Surrogate-model predictions

| Compound | Functional | Remark | Interface separation energy [J m-2] |
|---|---|---|---|
| orthorhombic CuSbS2(001) covered by rhombohedral CaUO4(01-12) | surrogate r2SCAN+rVV10 | - | 0.67 |
| cubic SrF2(111) covered by cubic Ni3Ge(110) | surrogate r2SCAN+rVV10 | this method failed a lab check: work of separation | 0.94 |
| orthorhombic Ag5SbS4(110) covered by cubic PbSe(111) | surrogate r2SCAN+rVV10 | - | 0.64 |
| trigonal BeF2(10-11) covered by tetragonal MoSi2(001) | surrogate r2SCAN+rVV10 | this method failed a lab check: work of separation | 0.99 |